GaS2 in P2_1/c; ML-r²SCAN+rVV10; hole mass 1.99 m_0
LaTiIr in I2_13; ML-DFT-PBEsol; bulk modulus B 103 GPa
Ba2CaWN4 in Pmmn; ML-DFT-r2SCAN; conduction-band effective mass 0.73 m_0
β-In0.5Ga1.5O3/β-Al1.5Ga0.5O3 interface on a (010) β-Ga2O3 substrate; an ML model of a dielectric-dependent hybrid+SOC (remark: this method failed a lab check); ΔE_v (β-In0.5Ga1.5O3 relative to β-Al1.5Ga0.5O3) 0.17 eV
LiSr2GeO4F in P2_1/m; ML-DFT-r2SCAN; hole mass 3.08 m_0
orthorhombic RbO(011) grown on cubic magnesium stannide (110); ML-r²SCAN+rVV10 with HSE06 band edges; ΔE_v (RbO relative to Mg2Sn) -0.75 eV
(0001)-oriented CrSn4Se8 surface in R-3m; ML-r²SCAN+rVV10; electron work function 4.93 eV
ZnZrOxNy glass (Zn:Zr = 89:11, O:N = 38:62); ML-r²SCAN+rVV10 (remark: a learned potential made the glass); formation energy per atom -0.90 eV per atom
ZrF4 in P21/c, O on F's site; ML-r²SCAN with HSE06 band edges (remark: further charges may be stable); charge-state transition level (+/0) referenced to the VBM 1.79 eV
Ce3MgAlS7 in P63; ML-r²SCAN and HSE06; clamped-ion dielectric permittivity ε(∞) 5.41
CaMnZnP2 in P2_1/m; ML-r²SCAN+rVV10; predicted energy band gap 0.73 eV
cubic dititanium carbide (100) contact on X1-La2SiO5(010); ML-r²SCAN+rVV10 with HSE06 band edges (remark: this method failed a lab check); Φ_Bn 1.73 eV